Estimated by a model fitted to DFT

Pm-3m HfIr3(100)/P-3m1 Ti2O(0001) interface
functional: surrogate r2SCAN+rVV10
separation work: 6.89 J/m2

I4/mcm Ba3TiS5(001)/F-43m VFeSb(100) interface
functional: surrogate r2SCAN+rVV10
separation work: 1.26 J/m2

P4/mmm TiAl(001)/Fm-3m Cu(111) interface
functional: surrogate r2SCAN+rVV10
separation work: 3.99 J/m2

Fm-3m SnTe(111) on P-3m1 TiS2(0001)
functional: surrogate r2SCAN+rVV10
separation work: 0.45 J/m2

Cmcm TiSi2(010)/Pnma GeS(100) interface
functional: surrogate r2SCAN+rVV10
remark: this method failed a lab check: work of separation
separation work: 1.59 J/m2

P4/nmm TmOI(001) on Fm-3m KH(110)
functional: surrogate r2SCAN+rVV10
separation work: 0.19 J/m2

Pm-3m TbZn(110) on Pm-3m ScAl3(110)
functional: surrogate r2SCAN+rVV10
separation work: 2.22 J/m2

P63/mmc Re(0001)/P-62m Pd2Si(11-21) interface
functional: surrogate r2SCAN+rVV10
separation work: 4.24 J/m2

Ca(111) on a TaSi2(10−11) (C40 type) substrate
functional: surrogate r2SCAN+rVV10
remark: this method has passed no lab check, and failed one on pairs that react
ideal work of separation (W_sep): 2.12 J/m2

Ccce AuSn4(010)/Pm-3m LaZn(111) interface
functional: surrogate r2SCAN+rVV10
separation work: 2.28 J/m2

Fd-3m LaNi2(111) on Fd-3m C(110)
functional: surrogate r2SCAN+rVV10
remark: this method failed a lab check: work of separation
separation work: 3.48 J/m2

Pm-3n V3Ge(100)/Pm-3n Mo3Si(100) interface
functional: surrogate r2SCAN+rVV10
separation work: 4.98 J/m2